Rh₂Ir₄FeIn (space group P6₃/mmc) by ML-r2SCAN => current spin polarisation P 10 %
IrMn₂Cr (space group P4/mmm) by ML-r2SCAN => current spin polarisation P 49 %
Ru₃SrAs₂ (space group P6/mmm) by ML-r2SCAN => current spin polarisation P 13 %
PtGd₃O₇ (space group Cmcm) by ML-r2SCAN => current spin polarisation P 62 %
Cr4GeRhC2 (space group P-6m2) by ML-r2SCAN => current spin polarisation P -3 %
BiCuAlCa₅As (space group P2₁/m) by ML-r2SCAN => current spin polarisation P 9 %
V5Ta4Ir (space group P4/mmm) by ML-r2SCAN => current spin polarisation P -1 %
RhPt₂Ni (space group R3̄m) by ML-r2SCAN => current spin polarisation P -6 %
Fe3CuAg5Pt6Rh3 (space group P3m1) by ML-r2SCAN => current spin polarisation P 34 %
Al₃CoTi₃Si₂ (space group P4̄m2) by ML-r2SCAN => current spin polarisation P -4 %
Mn₁₅Ti₂₀Mg₃Y₂ (space group P4̄m2) by ML-r2SCAN => current spin polarisation P 11 %
Ta3Co2Zn9 (space group Immm) by ML-r2SCAN => current spin polarisation P 14 %
IrPd₇ (space group Fm3̄m) by ML-r2SCAN => current spin polarisation P -3 %
CuNi₁₄Re (space group P4/mmm) by ML-r2SCAN => current spin polarisation P 32 %
Cu₃Pd₆Ni₂ (space group P1̄) by ML-r2SCAN => current spin polarisation P 56 %
NbV3S6 (space group P6322) by ML-r2SCAN => current spin polarisation P 61 %
Cr3Ga7Te6S8 (space group I-4m2) by ML-r²SCAN+rVV10 => current spin polarisation P 90 %
Ni₁₃Si₃ (space group Amm2) by ML-r2SCAN => current spin polarisation P 43 %
Ni₂UB₂C (space group I4/mmm) by ML-r2SCAN => current spin polarisation P -21 %
SnCuCoMnSe₄ (space group P1̄) by ML-r²SCAN+rVV10 => current spin polarisation P 42 %
MoNi6Cu (space group P4/mmm) by ML-r2SCAN => current spin polarisation P 0 %
Y4CoS2 (space group P42/m) by ML-r2SCAN => current spin polarisation P 4 %
CuIn₁₄Ru (space group P4/mmm) by ML-r2SCAN => current spin polarisation P 9 %
Sc3Fe8NiPt (space group R3) by ML-r2SCAN => current spin polarisation P 54 %
Sc2Mn4Ga3C3 (space group C2) by ML-r2SCAN => current spin polarisation P 6 %
SrCu₂Y₆ (space group Immm) by ML-r2SCAN => current spin polarisation P 0 %
Bi₂PtNi₉ (space group P4/mmm) by ML-r2SCAN => current spin polarisation P 43 %
MgNi₂P (space group Cmcm) by ML-r2SCAN => current spin polarisation P 18 %
NiTiMg (space group P4/nmm) by ML-r2SCAN => current spin polarisation P 7 %
PtFe₂Si (space group I4/mmm) by ML-r2SCAN => current spin polarisation P 52 %
Mn₁₆Li₂Si₂B (space group C222₁) by ML-r2SCAN => current spin polarisation P 7 %
CrCe₂Se₃ (space group Cmcm) by ML-r²SCAN+rVV10 => current spin polarisation P 14 %